## La(111) on Li2O(110) (antifluorite structure)
ML-r2SCAN+rVV10 results
remark: this method failed a lab check
interfacial cleavage energy: 1.2 J/m2

## Ir(001) on N-ended Ta2N(11−21) (ε-Fe2N structure)
ML-r2SCAN+rVV10 results
remark: this method failed a lab check
interfacial cleavage energy: 4.0 J/m2

## In (101) coating on YAlO3 (010)
ML-r2SCAN+rVV10 results
remark: this method failed a lab check
interfacial cleavage energy: 1.4 J/m2

## NiAl(110) on V-ended V3Si(111) (A15 structure)
ML-r2SCAN+rVV10 results
remark: this method failed a lab check
interfacial cleavage energy: 3.5 J/m2

## Os (0001) coating on TaB (111)
ML-r2SCAN+rVV10 results
remark: this method failed a lab check
interfacial cleavage energy: 5.5 J/m2

## Pd (001) coating on MoC (10−11)
ML-r2SCAN+rVV10 results
remark: this method failed a lab check
interfacial cleavage energy: 4.3 J/m2

## CuAu (101) coating on AlN (10−10)
ML-r2SCAN+rVV10 results
remark: this method failed a lab check
interfacial cleavage energy: 1.9 J/m2

## Nb (110) coating on PbF2 (111)
ML-r2SCAN+rVV10 results
remark: this method failed a lab check
interfacial cleavage energy: 1.4 J/m2